TaGe2 on AlN(10-10); ML-r2SCAN meta-GGA; specific interfacial energy: 2.40 J m⁻²
single-layer ZrS2 on an As(01-12) electrode; ML-r²SCAN+rVV10; rigid work of separation: 0.36 J m⁻²